Machine-learning estimates, not calculations

Pt3Sn(111)/Ga-terminated Ti2GaC(0001) / ML-estimated r2SCAN+rVV10 (remark: this method has passed no lab check, and failed one on pairs that react) / work of separation: 3.24 J/m^2